Calculated results with some random noise added

cubic BN, vacancy–magnesium complex (v_B–Mg_B); approximate DFT-HSE06 (remark: Mg_B–v_B(0) can rearrange into a lower defect; Mg_B–v_B can rearrange into a lower defect); pair binding energy (positive if bound) for neutral pair from neutral constituents: 0.69 eV